orthorhombic Cu₂GeTe₃ (010) deposited on tetragonal Sr₂TiO₄ (001) | ML-r2SCAN+rVV10 with HSE06 band edges (remark: this method failed a lab check) | n-SBH 1.47 eV